* LaGdCuPtO6 in P21: ML-HSE06 static dielectric constant 18.3
* CsNi(SO4)F in P-1: ML-r²SCAN+U and HSE06 static dielectric constant 6.19